Machine-learning estimates, not calculations

Compound & Symmetry & Case & Theory & Binding energy (positive if they attract) (B_Sr(+1) + Re_Ti(+3) → B_Sr–Re_Ti(+4)) [eV] \\
\hline
tetragonal strontium titanium oxide & I4/mcm & Sr-site B next to Ti-site Re & surrogate HSE06 & 0.39 \\